Estimates, from a fitted model

ML-estimated volume per atom [Å³]:
NaBaVO4: 15.3
CsFeBSb3O11: 13.8
CoAsO3F: 12.3
GdGa12: 18.6
SrMg6In6Se16: 26
Ga4H9I2Si: 18.7
KWP0.06N1.94O8: 14.1
ZnV2O5.76N0.24: 13.1